A fitted model's guesses for possibly hypothetical materials (not first-principles results)

Calculations on Ga2GeMgO6 (P-1) with ML-HSE06 hybrid DFT yield a refractive index anisotropy (Δn) of 0.05. Calculations on LuNaO2 (P31) with ML-HSE06 hybrid DFT yield a refractive index anisotropy (Δn) of 0.02. Calculations on barium calcium oxide (Ba3CaO4) (Pm-3m) with ML-HSE06 hybrid DFT yield a refractive index anisotropy (Δn) of 0.00. With ML-r²SCAN, of the electrons alone, at long wavelengths, we obtain for grossite (calcium dialuminate) a refractive index anisotropy (Δn) of 0.03. Calculations on N8Si5Sr2 (Pmn21) with ML-r²SCAN, of the electrons alone, at long wavelengths yield a refractive index anisotropy (Δn) of 0.02. Calculations on BaF16SnTi2Zn2 (Cm) with ML-r²SCAN+U and HSE06 yield a refractive index anisotropy (Δn) of 0.02. Calculations on holmium iron oxide (Ho3FeO6) (P3) with ML-r2SCAN meta-GGA yield a refractive index anisotropy (Δn) of 0.04. With ML-HSE06, of the electrons alone, at long wavelengths, we obtain for O8Po3Te (Ia-3) a refractive index anisotropy (Δn) of 0.00. Calculations on Ba2O2Se2Sn (P21/m) with ML-r²SCAN and r²SCAN+rVV10 yield a refractive index anisotropy (Δn) of 0.19. With ML-r2SCAN meta-GGA, we obtain for cesium neodymium oxide (CsNdO2) (I212121) a refractive index anisotropy (Δn) of 0.05. With ML-HSE06 hybrid DFT, we obtain for Pb3Ga3SbNb2O14 (P321) a refractive index anisotropy (Δn) of 0.04. With ML-HSE06, of the electrons alone, at long wavelengths, we obtain for mercury tungsten oxide (Hg3W2O9) (P21/m) a refractive index anisotropy (Δn) of 0.16. Calculations on Al2Ge3O10Rb2 (Fdd2) with ML-r2SCAN meta-GGA yield a refractive index anisotropy (Δn) of 0.02. With ML-r²SCAN and r²SCAN+rVV10, we obtain for bismuth sulfochloride (BiSCl) (Pnma) a refractive index anisotropy (Δn) of 0.47. With ML-r²SCAN and HSE06, we obtain for erbium oxyhydroxide (ErO(OH)) (P21/m) a refractive index anisotropy (Δn) of 0.06. With ML-HSE06 hybrid DFT, we obtain for Fr2NiO2 (I4/mmm) a refractive index anisotropy (Δn) of 0.15.